| Formula | Space group | System | Method | Remark | Result |
|---|---|---|---|---|---|
| orthorhombic Sr₂PtAuIn₄ | Amm2 | (110) face | ML-r2SCAN | - | E_surf 0.77 J/m² |
| a-S-As (42 at.% As, balance S) | - | - | ML-r²SCAN+rVV10 | a learned potential made the glass | Young's modulus E 14.6 GPa |
| rhombohedral AlSnN | R3̄m | - | ML-HSE06+D3 | - | enthalpy of formation -0.66 eV per atom |
| Sc3NbO | Immm | - | ML-r2SCAN | - | rigidity modulus 49.0 GPa |
| rhombohedral Y₆Th₃Mg₆Al₉Pd₈ | R3m | - | ML-r2SCAN | - | predicted bandgap energy 0.00 eV |
| HgZn3Te4 | P-43m | Zn migration by the vacancy mechanism, charge: 2, path: the easiest | ML-HSE06 on a learned potential's paths | - | E_m 1.30 eV |
| monoclinic TiTaN | P2/m | (001) face | ML-r2SCAN | - | E_surf 2.38 J/m² |
| Al-terminated Ta₂AlC(0001) covered by Ir(111) | - | - | ML-r²SCAN+rVV10 | this method failed a lab check | W_sep 5.11 J/m² |
| interface of NaSbO₃ with LaIn₀.₅Sc₀.₅O₃, pseudomorphic on Sr₀.₅Ca₀.₅HfO₃(001) | - | - | an ML model of a dielectric-dependent hybrid + SOC | this method failed a lab check | valence band offset E_v(NaSbO₃) − E_v(LaSc₀.₅In₀.₅O₃) -0.54 eV |
| hexagonal YNbB₄ | P6/mmm | - | ML-r2SCAN | - | rigidity modulus 222 GPa |
| orthorhombic TlTaS₃ | Pnma | W_Ta defect | ML-HSE06 | further charges may be stable | charge-state transition level (+/0) referenced to the VBM 0.68 eV |
| As(0001)/1L PtS₂ | - | - | ML-r²SCAN+rVV10 with HSE06 band edges | this method failed a lab check | n-type SBH 0.43 eV |
| amorphous SiO₂/HfO₂ interface modified by an oxide layer of 75 at.% P and 25 at.% Tc on a cation basis | - | - | ML-r2SCAN | a learned potential made the glass; this method failed a lab check; the HfO2 is largely crystalline | threshold voltage shift -0.459 V |
| monoclinic ZnMn₁₀N₈ | C2/m | - | ML-r2SCAN | - | rigidity modulus 87 GPa |
| trigonal LaSiHgB₂ClO₇ | P3 | - | ML-r2SCAN | - | bulk elastic modulus 123 GPa |
| BaSi3 on amorphous HfO2 | - | - | ML-r2SCAN | a learned potential made the glass; this method failed a lab check | effective workfunction Φ_eff 3.31 eV |
| interface of Zn₀.₆₈₇₅Hg₀.₃₁₂₅S with Si₀.₇₁₈₇₅Ge₀.₁₅₆₂₅Sn₀.₁₂₅, pseudomorphic on Si₀.₇₅Ge₀.₂₅(001) | - | - | ML-HSE06 + SOC | this method failed a lab check | valence band offset E_v(Hg₀.₃₁₂₅Zn₀.₆₈₇₅S) − E_v(Si₀.₇₁₈₇₅Ge₀.₁₅₆₂₅Sn₀.₁₂₅) -1.37 eV |
| Zn3Be2O5 | Pna21 | temperature: 300 | ML-r2SCAN | - | isotopically pure average lattice thermal conductivity at 300 K (r2SCAN, BTE) 18.2 W/m-K |
| monoclinic LiGeBS₃ | Cc | - | ML-HSE06 | - | predicted bandgap energy 2.74 eV |
| triclinic Na₂(O₂)F₆ | P1 | - | ML-r2SCAN | - | hole effective mass 14.2 m_0 |
| rhombohedral ordered Cs₀.₇₅Li₀.₂₅F | R3̄c | (022̄1) face, from the bulk band edges | ML-HSE06 | - | E_vac − E_VBM 6.70 eV |
| amorphous Zr37Hf63 | - | - | ML-r2SCAN | a learned potential made the glass | low-frequency dielectric constant 17.6 |
| orthorhombic ZrW₂ | Cmcm | - | ML-r2SCAN | - | rigidity modulus 80 GPa |
| cubic TaRuAs | F4̄3m | v_Ta defect | ML-r²SCAN with HSE06 band edges | further charges may be stable | charge-state transition level (0/−) referenced to the VBM 0.87 eV |